# Approximate values from a learned model (not calculations)

When cubic PbS(100) with a hexagonal Dy(0001) overlayer is calculated with ML-r²SCAN+rVV10 (remark: this method failed a lab check), the work of separation (WoS) is 2.42 J m-2.
We ran ML-r2SCAN on a-ZrO<sub>2</sub> with a largely disordered HfSr metal gate (remark: a learned potential made the glass) and found that its rigid work of separation is 4.09 J m-2.
When AlIrY<sub>2</sub>H<sub>12</sub> (I-42d) is calculated with ML-r2SCAN, the modulus of rigidity (G) is 36.1 GPa.
We ran ML-HSE06 + spin-orbit coupling on the interface of GaAs<sub>0.75</sub>Sb<sub>0.25</sub> with Al<sub>0.1875</sub>Ga<sub>0.8125</sub>As<sub>0.5</sub>Sb<sub>0.5</sub> on InAs<sub>0.6875</sub>P<sub>0.3125</sub>(001) (remark: this method failed a lab check) and found that its valence band offset of GaAs<sub>0.75</sub>Sb<sub>0.25</sub> with respect to Al<sub>0.1875</sub>Ga<sub>0.8125</sub>As<sub>0.5</sub>Sb<sub>0.5</sub> is 0.07 eV.
We ran ML-r2SCAN on AlSiTaON glass (18.4 at.% Al, 11.2 at.% Si, 6.5 at.% Ta, 59.5 at.% O and 4.5 at.% N) (remark: a learned potential made the glass) and found that its estimated band gap including tail states is 3.39 eV.
We ran ML-r2SCAN on a-Al<sub>2</sub>O<sub>3</sub> with a largely disordered AlIr metal gate (remark: a learned potential made the glass) and found that its rigid work of separation is 2.71 J m-2.
When the interface of InAs with In<sub>0.3125</sub>Al<sub>0.4375</sub>Ga<sub>0.25</sub>As on AlAs<sub>0.5</sub>Sb<sub>0.5</sub>(001) is calculated with ML-HSE06 + spin-orbit coupling (remark: this method failed a lab check), the valence band offset of InAs with respect to In<sub>0.3125</sub>Al<sub>0.4375</sub>Ga<sub>0.25</sub>As is 0.26 eV.
When zinc tungsten germanium oxide glass (W/(Zn+W+Ge) = 0.21, Ge/(Zn+W+Ge) = 0.08) is calculated with ML-r2SCAN (remark: a learned potential made the glass), the static dielectric constant is 12.8.